Machine-learning estimates, not calculations

Compound & Space group & Case & Method & Result \\
\hline
wurtzite AlN & P63mc & Fe on Al's site next to Li on Al's site & ML-estimated hybrid DFT (HSE06) & pair binding energy (Fe_Al× + Li_Al′′ → (Fe_Al–Li_Al)′′, isolated defects minus complex) 0.23 eV \\
2H-WS2 & P63/mmc & Ga on W's site next to interstitial F & ML-predicted hybrid DFT (HSE06) & pair binding energy (Ga_W′′ + F_i′ → (Ga_W–F_i)′′′, isolated defects minus complex) -0.76 eV \\